Surrogate-model predictions

According to surrogate r2SCAN+rVV10, Pm-3m SmRh(100) on I4/mcm Nb5Ge3(110) has a W_sep of 4.46 J m⁻².
According to surrogate r2SCAN+rVV10, Ag(001) on C(111) (diamond structure) (remark: this method failed its lab check) has a W_sep of 0.94 J m⁻².
According to surrogate r2SCAN+rVV10, YOF(01-12) covered by YSi(010) (remark: this method failed a lab check: work of separation) has a W_sep of 1.06 J m⁻².
According to surrogate r2SCAN+rVV10, Pm-3n W(100) on P213 PtAl(111) has a W_sep of 4.68 J m⁻².
According to surrogate r2SCAN+rVV10, Pm-3m PrB6(111) on Imma BaAg2(011) has a W_sep of 1.06 J m⁻².
At the surrogate r2SCAN+rVV10 level, CuInS2(101) covered by ZrH2(101) (remark: this method failed a lab check: work of separation) shows a W_sep of 1.47 J m⁻².
At the surrogate r2SCAN+rVV10 level, AgGaS2(101) covered by ErAs(100) (remark: this method failed a lab check: work of separation) shows a W_sep of 0.93 J m⁻².
According to surrogate r2SCAN+rVV10, WC(11-20) covered by W2C(010) has a W_sep of 5.8 J m⁻².
At the surrogate r2SCAN+rVV10 level, the interface between Ce(001) and Hf-terminated SrHfO3(101) (orthorhombic perovskite structure) (remark: this method failed a lab check: a work of adhesion's change between two substrates) shows a W_sep of 1.79 J m⁻².
At the surrogate r2SCAN+rVV10 level, SnS(100) covered by RuAl2(001) shows a W_sep of 1.07 J m⁻².
At the surrogate r2SCAN+rVV10 level, HoMg(110) covered by ZrRu(110) shows a W_sep of 3 J m⁻².
At the surrogate r2SCAN+rVV10 level, Ca3Ti2O7(100) covered by KMgH3(110) shows a W_sep of 0.66 J m⁻².
According to surrogate r2SCAN+rVV10, Pt(111) covered by Ti2O3(0001) has a W_sep of 3.49 J m⁻².
According to surrogate r2SCAN+rVV10, TlInSe2(100) covered by Nb3B4(101) (remark: this method failed a lab check: work of separation) has a W_sep of 1.85 J m⁻².
At the surrogate r2SCAN+rVV10 level, Ru7B3(0001) covered by Hf5Si3(0001) shows a W_sep of 5.66 J m⁻².
According to surrogate r2SCAN+rVV10, Hf3AlN(010) covered by YB2(11-20) has a W_sep of 3.08 J m⁻².
At the surrogate r2SCAN+rVV10 level, hexagonal MoTe2(0001) covered by AlTi4N3(0001) (remark: this method failed a lab check: work of separation) shows a W_sep of 1.92 J m⁻².
According to surrogate r2SCAN+rVV10, CdCl2(0001) covered by TaNi3(001) (remark: this method failed a lab check: work of separation) has a W_sep of 0.45 J m⁻².
According to surrogate r2SCAN+rVV10, the interface between Hf(0001) and Ti-terminated Ti5Si3(0001) (Mn5Si3 structure) (remark: this method has passed no lab check, and failed one on pairs that react) has a W_sep of 3.3 J m⁻².
According to surrogate r2SCAN+rVV10, AgLaOS(102) covered by BaMg2Bi2(0001) has a W_sep of 1.07 J m⁻².
At the surrogate r2SCAN+rVV10 level, PaN(100) covered by TiRe(100) shows a W_sep of 4.35 J m⁻².
At the surrogate r2SCAN+rVV10 level, La3TaO7(110) covered by Li2S(111) shows a W_sep of 1.48 J m⁻².
At the surrogate r2SCAN+rVV10 level, Im-3m Ta(111) on P63/mmc Ti3AlC2(0001) shows a W_sep of 3.87 J m⁻².
At the surrogate r2SCAN+rVV10 level, the interface between CuAu(101) and Ta2C(01−12) (anti-CdI2 structure) (remark: this method has passed no lab check, and failed one on pairs that react) shows a W_sep of 3.34 J m⁻².